Estimates, from a fitted model

For each compound: ML-estimated band-gap energy [electronvolts]; ML-estimated bulk modulus B [GPa]; ML-estimated volume per atom V₀ [Å³/atom]; ML-estimated melting point [K]
S2IPbRu | 1.0, 41.4, 24.3, 1074
Y0.17Lu0.83H3 | 2.4, 82, 9.14, 1324
LiLaS3 | 2.3, 53, 21.0, 1228
Sc0.9Au0.1NbPb2O6 | 3.2, 113, 13.63, 1612
Ag5Gd2CsSeS5 | 1.8, 51, 23.5, 1338
CdAg12SnSb2S12 | 1.7, 36.5, 21.5, 859
VAg3NaSe4 | 1.3, 27.0, 25.2, 948
Ga2Se0.52Te2.48 | 1.2, 34.8, 30.1, 1102
Cs2Zn3Se4 | 3.2, 26.3, 28.8, 1295
InGaNiO4 [R-3m] | 2.9, 187, 11.23, 2017
ZrO5 | 3.6, 52, 13.39, 1022
BiI0.27Br0.73 | 0.20, 19.7, 35.3, 627
SmCoTeO6 | 2.4, 148, 12.34, 1747
CdCO2 | 3.7, 63, 13.15, 1086
Mo0.96W0.04Te2 | 0.9, 38.0, 24.9, 1426
SrSm2P4O14 | 7.0, 83, 12.98, 1486